Calculated results with some random noise added

Within approximate DFT (r2SCAN), vacancy-assisted diffusion of substitutional Ca on Ga sites in zinc-blende GaAs (net charge -4) (remark: The guest and the vacancy have formal charges of one sign, so they may repel, and be kept together only by the definition; The r2SCAN search in 216 sites also met a path whose top is at only about 1.9 eV; The lowest form's or the saddle's largest moves, in the smaller cell and then in HSE06, add up to over 0.8 Å, so HSE06's value is less sure) is found to have a three-dimensional migration energy of 2.49 eV.

The Br<sub>Te</sub>–V<sub>Cd</sub> center in zinc-blende CdTe was studied in approximate hybrid DFT (HSE06), where its complex binding energy for E<sub>F</sub> at midgap (positive means attraction) equals 0.83 eV.

Within approximate hybrid DFT (HSE06), a vacancy of O next to a vacancy of O in rutile GeO2 (space group P42/mnm) is found to have a complex binding energy for V<sub>O</sub><sup>×</sup> + V<sub>O</sub><sup>••</sup> → (V<sub>O</sub>-V<sub>O</sub>)<sup>••</sup> (positive means attraction) of 2.17 eV.

Within approximate hybrid DFT (HSE06), Al on C's site next to S on C's site in C (space group Fd-3m) is found to have a complex binding energy for Al<sub>C</sub>′ + S<sub>C</sub><sup>×</sup> → (Al<sub>C</sub>-S<sub>C</sub>)′ (positive means attraction) of 0.59 eV.

Within approximate hybrid DFT (HSE06), a vanadium substitutional on Si next to F at an interstitial site in 4H-SiC is found to have a (0/-) defect level below the bottom of the conduction band of 1.16 eV.

As on N's site next to C on N's site in wurtzite GaN (space group P63mc) was studied in approximate hybrid DFT (HSE06), where its (3+/2+) defect level above the top of the valence band equals 0.21 eV.

Within approximate hybrid DFT (HSE06), Cd on In's site next to O on P's site in zinc-blende InP (space group F-43m) is found to have a complex binding energy for E<sub>F</sub> at the VBM (positive means attraction) of 0.47 eV.

Within approximate hybrid DFT (HSE06), the Al<sub>Si</sub>–F<sub>i</sub> center in α-quartz SiO<sub>2</sub> (space group P3<sub>2</sub>21, No. 154) (remark: Al_Si–F_i can rearrange into a lower defect) is found to have a (-/2-) defect level above the top of the valence band of 3.55 eV.

Within approximate hybrid DFT (HSE06), the Ga<sub>Zr</sub>–Sr<sub>Zr</sub> center in baddeleyite (ZrO<sub>2</sub>) (remark: the host may rearrange around Ga_Zr–Sr_Zr(0); the host may rearrange around Sr_Zr(0)) is found to have a complex binding energy for neutral defects (positive means attraction) of 1.6 eV.

Within approximate hybrid DFT (HSE06), the Hf<sub>Al</sub>–H<sub>i</sub> center in α-Al<sub>2</sub>O<sub>3</sub> (space group R-3c, No. 167) is found to have a (2+/0) defect level above the top of the valence band of 4.39 eV.

The V<sub>In</sub>–H<sub>i</sub> center in ZnGaInO<sub>4</sub> (space group P2/m, No. 10) (ordered alloy structure) was studied in approximate hybrid DFT (HSE06), where its complex binding energy for V<sub>In</sub>′′ + H<sub>i</sub><sup>•</sup> → (V<sub>In</sub>-H<sub>i</sub>)′ (positive means attraction) equals 1.92 eV.

Within approximate hybrid DFT (HSE06), the In<sub>Hf</sub>–Li<sub>i</sub> center in m-HfO<sub>2</sub> is found to have a complex binding energy for neutral defects (positive means attraction) of 5.65 eV.

The Au<sub>Si</sub>–N<sub>Si</sub> center in diamond cubic Si was studied in approximate hybrid DFT (HSE06), where its (0/-) defect level above the top of the valence band equals 0.65 eV.

Within approximate hybrid DFT (HSE06), the Si<sub>Hf</sub>–V<sub>Hf</sub> center in ZrHfO<sub>4</sub> (space group Pc, No. 7) (ordered alloy structure) (remark: the host may rearrange around Si_Hf–v_Hf(0); v_Hf(0) can rearrange into a lower defect; the host may rearrange around v_Hf(0); v_Hf can rearrange into a lower defect) is found to have a complex binding energy for Si<sub>Hf</sub><sup>×</sup> + V<sub>Hf</sub><sup>×</sup> → (Si<sub>Hf</sub>-V<sub>Hf</sub>)<sup>×</sup> (positive means attraction) of 1.3 eV.

C on Si's site next to a vacancy of N in β-Si3N4 (space group P63/m) was studied in approximate hybrid DFT (HSE06) (remark: C_Si–v_N can rearrange into a lower defect), where its (+/0) defect level above the top of the valence band equals 3.14 eV.

N on Se's site next to a vacancy of Zn in zinc-blende ZnSe (space group F-43m) was studied in approximate hybrid DFT (HSE06) (remark: the host may rearrange around N_Se–v_Zn(+1); N_Se–v_Zn can rearrange into a lower defect), where its (+/2-) defect level above the top of the valence band equals 0.92 eV.

Vacancy-assisted diffusion of substitutional In on B sites in zinc-blende BN (triply negative) was studied in approximate hybrid DFT (HSE06), where its three-dimensional migration energy equals 3.32 eV.

The Nb<sub>Sn</sub>–V<sub>O</sub> center in rutile SnO<sub>2</sub> (space group P4<sub>2</sub>/mnm, No. 136) was studied in approximate hybrid DFT (HSE06), where its complex binding energy for Nb<sub>Sn</sub><sup>•</sup> + V<sub>O</sub><sup>••</sup> → (Nb<sub>Sn</sub>-V<sub>O</sub>)<sup>•••</sup> (positive means attraction) equals -0.49 eV.

Within approximate hybrid DFT (HSE06), the F<sub>O</sub>–V<sub>Al</sub> center in rhombohedral AlLaO<sub>3</sub> (remark: the host may rearrange around F_O–v_Al(+2); the host may rearrange around v_Al(+1)) is found to have a complex binding energy for F<sub>O</sub><sup>•</sup> + V<sub>Al</sub><sup>•</sup> → (F<sub>O</sub>-V<sub>Al</sub>)<sup>••</sup> (positive means attraction) of 0.69 eV.

Within approximate DFT (r2SCAN), N<sub>i</sub> diffusion in wurtzite BeO (triply negative) is found to have a three-dimensional migration energy of 2.68 eV.

The Sr<sub>La</sub>–V<sub>La</sub> center in hexagonal La<sub>2</sub>O<sub>3</sub> was studied in approximate hybrid DFT (HSE06), where its complex binding energy for Sr<sub>La</sub>′ + V<sub>La</sub>′′′ → (Sr<sub>La</sub>-V<sub>La</sub>)′′′′ (positive means attraction) equals -0.17 eV.

Within approximate hybrid DFT (HSE06), the Al<sub>Si</sub>–Y<sub>Hf</sub> center in zircon-type HfSiO<sub>4</sub> is found to have a (-/2-) defect level below the bottom of the conduction band of 6.46 eV.

Within approximate hybrid DFT (HSE06), the Li<sub>Zn</sub>–Na<sub>Zn</sub> center in wurtzite ZnO (space group P6<sub>3</sub>mc, No. 186) is found to have a (-/2-) defect level above the top of the valence band of 0.4 eV.

Within approximate DFT (r2SCAN), Cr<sub>i</sub> diffusion in cuprite Cu<sub>2</sub>O (singly positive, unpaired electrons: 5) (remark: The search reached its limit of time before it had tried every likely hop, so a lower path is likelier than usual; In HSE06, in the smaller cell, the end of a hop relaxed to below the form that HSE06's barrier counts from, so that barrier may be too low by about 0.2 eV) is found to have a three-dimensional migration energy of 1.16 eV.

As migration by the interstitial mechanism in MoS2 (space group P63/mmc) (bulk 2H, charge 0, unpaired electrons: 1) was studied in approximate DFT (r2SCAN) (remark: r2SCAN's barrier changed by -0.16 eV from the smaller supercell to the larger, so it may not be converged in the cell's size; By r2SCAN's final energies the form with 3 unpaired electrons is 0.04 eV lower, but its own barrier failed a test), where its energy barrier for migration within the (0 0 1) plane equals 0.15 eV.

F on O's site next to F on O's site in rutile TiO2 (space group P42/mnm) was studied in approximate hybrid DFT (HSE06) (remark: sensitive to the host's soft mode), where its complex binding energy for Fermi level at the host's own trapped hole's level (positive means attraction) equals -0.16 eV.

Be on Al's site next to a vacancy of Al in wurtzite AlN (space group P63mc) was studied in approximate hybrid DFT (HSE06) (remark: Be_Al–v_Al can rearrange into a lower defect; v_Al can rearrange into a lower defect), where its complex binding energy for Be<sub>Al</sub>′ + V<sub>Al</sub><sup>×</sup> → (Be<sub>Al</sub>-V<sub>Al</sub>)′ (positive means attraction) equals 0.21 eV.

Mn<sub>i</sub> diffusion in orthorhombic Si<sub>2</sub>N<sub>2</sub>O (doubly positive, unpaired electrons: 5) was studied in approximate DFT (r2SCAN), where its migration barrier along [0 0 1] equals 0.17 eV.

Within approximate hybrid DFT (HSE06), Mo on In's site next to Zn on In's site in bixbyite In2O3 (space group Ia-3) is found to have a complex binding energy for E<sub>F</sub> at midgap (positive means attraction) of 1.36 eV.

The Ca<sub>Ga</sub>–Mg<sub>Ga</sub> center in monoclinic Ga<sub>2</sub>O<sub>3</sub> was studied in approximate hybrid DFT (HSE06), where its complex binding energy for neutral defects (positive means attraction) equals 0.23 eV.